# Values estimated by a neural network for real and hypothetical materials (not simulated directly)

ML-r2SCAN run on non-crystalline Hf0.46Nb0.32Al0.14Si0.08O2.09 (remark: a learned potential made the glass) finished: static relative permittivity = 16.5
ML-r2SCAN run on amorphous Zr52Ta27Si21 oxide (remark: a learned potential made the glass) finished: static relative permittivity = 16.3
ML-r2SCAN run on non-crystalline Si0.75Al0.25OxNy (N/(N+O) = 0.11) (remark: a learned potential made the glass) finished: static relative permittivity = 5.02
ML-r2SCAN run on amorphous Y86Sc14 oxide (remark: a learned potential made the glass) finished: static relative permittivity = 18.4
ML-r2SCAN run on non-crystalline In0.61Sn0.25Si0.14O1.695 (remark: a learned potential made the glass) finished: static relative permittivity = 14.1
ML-r2SCAN run on non-crystalline Sb18Se74Te8 (remark: a learned potential made the glass) finished: static relative permittivity = 18.9
ML-r2SCAN run on non-crystalline Si0.76Hf0.24OxNy (N/(N+O) = 0.25) (remark: a learned potential made the glass) finished: static relative permittivity = 7.5
ML-r2SCAN run on amorphous Te86Mo14 oxide (remark: a learned potential made the glass) finished: static relative permittivity = 25.5
ML-r2SCAN run on non-crystalline Zr0.59Si0.23Nb0.18O2.09 (remark: a learned potential made the glass) finished: static relative permittivity = 17.2
ML-r2SCAN run on non-crystalline Sn0.72Ti0.11Ge0.09Zr0.08O2 (remark: a learned potential made the glass) finished: static relative permittivity = 15.4
ML-r2SCAN run on non-crystalline C0.39Si0.34N0.21H0.06 (2.580 g/cc) (remark: a learned potential made the glass) finished: static relative permittivity = 10.2
ML-r2SCAN run on amorphous Sn55Co24Ge21 oxide (remark: a learned potential made the glass) finished: static relative permittivity = 13.2